| Formula | Symmetry | System | Method | r2SCAN-BTE orientationally averaged lattice thermal conductivity at room temperature in the isotopically pure limit [W/(m·K)] |
|---|---|---|---|---|
| C$_{26}$H$_{22}$N$_{4}$O$_{2}$ | P$\bar{1}$, no. 2 | - | ML-r2SCAN meta-GGA | 1.88 |
| TaNaS$_{2}$ | P4$_{2}$/mbc, no. 135 | temperature: 300 | ML-r2SCAN meta-GGA | 11.7 |